Estimates, from a fitted model

Columns: ML-estimated thermal conductivity [W/(m K)]; ML-estimated highest optical mode frequency [cm-1]; ML-estimated hardness [GPa]
Ce0.01Yb0.99VO4: 4.23 908 7.8
YAuP: 2.47 286 4.25
Cs0.95K0.05HoZnSe3: 0.94 233 1.80
Nd3Al5O12: 8.3 855 15.1
CuSbSO: 1.22 524 2.36
BaGa2Ge0.75Sn0.25Se6: 0.61 314 3.84
Nd3CoO6 (Cmc21): 2.03 653 8.9
Er2Zn2GeO7: 3.10 772 9.0